hexagonal AlY3CaAs5 [P-6, #174]
functional: ML-r²SCAN+rVV10
ρλ: 39.8 ×10⁻¹⁶ Ω m²

tetragonal HfSb8PbO18 [I-4m2, #119]
functional: ML-DFT-r2SCAN
highest e_31,f under substrate clamping: 0.93 C/m2

Sr2CaAgN [P4/mmm]
functional: ML-r²SCAN+rVV10
reflectance R(λ_dip): 14.1 %

tetragonal Ga4Au4La [P42/nmc, #137]
functional: ML-DFT-r2SCAN
imaginary dielectric function ε_2 (interband only) at 1.25 eV: 34.8